Estimates only: a machine-learned model predicted what each named method would give, and no value below is a calculation or measurement. Some random noise has been added.

Turning to Sr on Al's site next to interstitial B in theta-Al2O3 (C2/m), the ML-HSE complex binding energy (energy released on pairing) for neutral defects amounts to 6.4 eV.
With ML-HSE, the binding energy for neutral pair from neutral constituents (energy released on pairing) for a complex of a Re substitutional on Zn and a vanadium substitutional on Zn in InGaZnO₄ (P2/m, ordered alloy structure) is 0.8 eV.
For a Sc vacancy paired with a Sn-on-Sc substitution in cubic Sc$_{2}$O$_{3}$, we find the ML-HSE binding energy (> 0 is attractive) for neutral defects to be about 4.5 eV.
Estimated E_bind (neutral pair from neutral constituents, isolated defects minus complex) for the W–Bi complex (W_Ge–Bi_O) in quartz-type GeO2 (ML-HSE): 0.17 eV.
System: an As_S-Bi_S pair in molybdenite (MoS2) (P6_3/mmc); functional: ML-HSE; association energy (neutral pair from neutral constituents, positive means attraction): 0.3 eV.
Q: What is the ML-HSE association energy (positive if bound) for neutral pair from neutral constituents for a defect pair of a Na atom occupying a Zr lattice site and a Be atom occupying a Si lattice site in zircon-type ZrSiO4? A: 1.3 eV.
At the ML-HSE level, the pairing energy for neutral defects (isolated defects minus complex) for Si on As's site next to interstitial Au in CuAu-I ordered InGaAs2 (P-4m2, an ordered alloy) is 0.41 eV.
We report the ML-HSE pair binding energy for neutral defects (energy cost of separating the pair) for a complex of scandium on the gallium site and an arsenic monovacancy in CuAu-type InGaAs₂ (ordered mixed crystal) as 0.65 eV.
ML-HSE binding energy for neutral defects (positive = bound) for silicon at the sulfur position adjacent to interstitial manganese in 2H-molybdenum disulphide (P63/mmc): 2.30 eV.
Property: binding energy (positive if they attract) (between neutral defects); system: Sr substituting for Ce complexed with Re substituting for Ce in ceria (cerium(IV) oxide); ML-HSE value: about 1.37 eV.
The ML-HSE result for the binding energy (positive if they attract) (between neutral defects) of a manganese substitutional on indium next to a magnesium substitutional on indium in bixbyite In2O3 (Ia-3) is about 1.5 eV.
If you need the binding energy (energy cost of separating the pair) for neutral pair from neutral constituents for a pair made of In substituting for Si and As substituting for O in zircon-type ZrSiO₄, ML-HSE gives 1.9 eV.
In the case of the first-neighbour pair formed by an added N atom on top of the layer and the Nb adatom in WS₂ monolayer, the pairing energy (isolated neutral defects minus neutral pair, positive if bound) from ML-HSE is about 5.0 eV.
System: a Li interstitial defect adjacent to an As dopant on an O site in B1 MgO; functional: ML-HSE; binding energy (positive if they attract) (between neutral defects): 4.8 eV.
